Estimated by a model fitted to DFT

crystal, space group, case, functional, remark, result
4H-SiC, P63mc, Al on C's site next to interstitial O, estimated HSE06 hybrid DFT, shallow levels aren't counted, transition level above valence band (0/-1) 2.02 eV
α-quartz silica, "P3_221, trigonal", Sr-N pair (SrSi–NO), estimated HSE06 hybrid DFT, shallow levels aren't counted, transition level above valence band (0/-1) 3.07 eV
θ-Al2O3, C2/m, As on O's site next to Mg on Al's site, ML-predicted HSE06 hybrid DFT, shallow levels aren't counted, transition level above valence band (+2/+1) 1.82 eV
monoclinic HfO2, P21/c, vacancy of O next to interstitial Hf, estimated HSE06 hybrid DFT, shallow levels aren't counted, transition level above valence band (0/-1) 5.13 eV